Estimates for ideal, clean interfaces

| formula | functional | remark | interfacial work of separation [J m-2] |
|---|---|---|---|
| film of cubic Ta(111) on orthorhombic BeO$_{2}$H$_{2}$(011) | ML-r²SCAN+rVV10 | this method failed a lab check: work of separation | 1.3 |
| film of cubic Li(100) on orthorhombic RuGa$_{2}$(010) | ML-r²SCAN+rVV10 | this method failed a lab check: work of separation | 2.37 |
| film of cubic ScRh$_{3}$(110) on tetragonal Ta$_{2}$Se(001) | ML-r²SCAN+rVV10 | - | 1.73 |
| film of tetragonal Ti$_{5}$Si$_{4}$(001) on cubic LaMg(110) | ML-r²SCAN+rVV10 | - | 2.53 |